* rhombohedral GaY7O12 in R-3, Mg_Ga, under the most favorable growth conditions for the defect: ML-r2SCAN with HSE06 band edges (remark: further charges may be stable) formation energy with the Fermi level at midgap -0.2 eV
* triclinic C14H15N3O4S in P-1: ML-r2SCAN+rVV10 effective mass (holes) 11 m₀
* tetragonal SiSe in P-4m2: ML-r2SCAN+rVV10 estimated VBM–CBM gap 0.2 eV
* K2WO3(SeO3) in Pnma: ML-HSE E_form -1.8 eV per atom
* orthorhombic RbBa2TaO5 in Immm: ML-r²SCAN effective mass (holes) 4 m₀
* Cr/ZnO(0001) interface: ML-r2SCAN with HSE06 band edges (remark: this method failed a lab check) Ec − EF at the interface -0.4 eV
* rhombohedral Rb3SnTe6Se2O26 in R-3m: ML-r²SCAN bulk modulus K 83 GPa
* hexagonal RbBaB3O6 in P6322: ML-HSE estimated VBM–CBM gap 5.8 eV
* monoclinic Al3AsS3 in Pc: ML-r2SCAN+rVV10 modulus of rigidity (G) 29 GPa
* NiNb2O6 in P42/mnm: ML-r2SCAN+U direction-averaged coefficient of linear thermal expansion (CLTE) at 300 K 7 ppm/°C
* triclinic CoMn2V3(PO4)6 in P1: ML-r2SCAN+U effective mass (holes) 20 m₀
* tetragonal Li6NI3 in I4/m: ML-evGW0 estimated VBM–CBM gap 4.6 eV